Estimated by a model fitted to DFT

At the surrogate r2SCAN+rVV10 level, cubic PtSn₂ (110) deposited on bcc Mo (100) shows a work of interfacial separation of 3.1 J/m^2.

According to surrogate r2SCAN+rVV10, trigonal PtSe₂ (0001) deposited on orthorhombic SrV₂O₆ (001) (remark: this method failed a lab check: work of separation) has a work of interfacial separation of 0.3 J/m^2.

At the surrogate r2SCAN+rVV10 level, Pm-3m NdHg(110) on Fm-3m HoS(100) shows a work of interfacial separation of 1.3 J/m^2.

According to surrogate r2SCAN+rVV10, hexagonal Re (0001) deposited on rhombohedral ZnGeO₃ (0001) (remark: this method failed a lab check: work of separation) has a work of interfacial separation of 2.3 J/m^2.

At the surrogate r2SCAN+rVV10 level, tetragonal MoSi₂ (001) deposited on fcc Th (111) shows a work of interfacial separation of 3.5 J/m^2.

At the surrogate r2SCAN+rVV10 level, F-43m ZnSe(110) on I-42d CuAlS2(101) shows a work of interfacial separation of 0.7 J/m^2.

According to surrogate r2SCAN+rVV10, the GeO₂ (100) (rutile structure)–Sn (100) interface (remark: this method failed a lab check: a work of adhesion's change between two substrates) has a work of separation (WoS) of 0.4 J/m^2.

At the surrogate r2SCAN+rVV10 level, tetragonal TiAl (101) deposited on tetragonal CuAu (001) shows a work of interfacial separation of 3.6 J/m^2.

According to surrogate r2SCAN+rVV10, orthorhombic YGe (001) deposited on hexagonal K₃Sb (0001) (remark: this method failed a lab check: work of separation) has a work of interfacial separation of 0.7 J/m^2.

According to surrogate r2SCAN+rVV10, MAX-phase Ti₂AlN (0001) deposited on bcc Nb (110) has a work of interfacial separation of 4.9 J/m^2.

At the surrogate r2SCAN+rVV10 level, tetragonal NbP (001) deposited on C15 LuIr₂ (100) shows a work of interfacial separation of 4.3 J/m^2.

According to surrogate r2SCAN+rVV10, tetragonal Cr₅B₃ (101) deposited on cubic Si (100) (remark: this method failed a lab check: work of separation) has a work of interfacial separation of 3.8 J/m^2.